# Learned estimates of DFT results for materials that may not exist

With ML-r²SCAN, we obtain for BO₉SbSe₃ (space group P2₁/c) an electron effective mass m* of 2.12 m₀.
Calculations on MoNi₃ deposited on In₂AsP (001) with ML-r²SCAN yield a specific interface energy γi of 0.45 J m⁻².
With ML-DD-RSH-CAM, we obtain for Sn on In's site in CuInSiS4 (space group I-4) (remark: further charges may be stable) an acceptor ionization energy (0/-1) of 2.52 eV.
With ML-r2SCAN+rVV10, we obtain for amorphous In62Cr16Ga12Y10 oxide (remark: a learned potential made the glass) a density of 6.21 g cm⁻³.